Neural-network predictions.

According to ML-r²SCAN+rVV10 with HSE06 band edges, B13C2 (0001)/Ag3AsS4 (010) (remark: this method failed a lab check) has a Schottky barrier Φ_n of 0.84 eV.

At the ML-r²SCAN+rVV10 with HSE06 band edges level, Pnma PtGe(101) on P-3m1 La2O2Se(0001) (remark: this method failed a lab check) shows a Schottky barrier Φ_n of 1.81 eV.

At the ML-r²SCAN+rVV10 with HSE06 band edges level, Nb3B2 (100)/SnF4 (001) (remark: this method failed a lab check) shows a Schottky barrier Φ_n of 0.02 eV.

According to ML-r²SCAN+rVV10 with HSE06 band edges, In (101)/Zr2N2S (0001) (remark: this method failed a lab check) has a Schottky barrier Φ_n of -0.12 eV.

At the ML-r²SCAN+rVV10 with HSE06 band edges level, AuSn (0001)/CaCl2 (010) (remark: this method failed a lab check) shows a Schottky barrier Φ_n of 3.23 eV.

According to ML-r²SCAN+rVV10 with HSE06 band edges, YMg (100)/trigonal Si3N4 (10-10) (remark: this method failed a lab check) has a Schottky barrier Φ_n of 3.17 eV.

At the ML-r²SCAN+rVV10 with HSE06 band edges level, PdSb2 (100)/Rh2S3 (100) (remark: this method failed a lab check) shows a Schottky barrier Φ_n of 0.63 eV.

According to ML-r²SCAN+rVV10 with HSE06 band edges, HoHg (110)/RuP2 (101) (remark: this method failed a lab check; 4f levels left out) has a Schottky barrier Φ_n of 0.47 eV.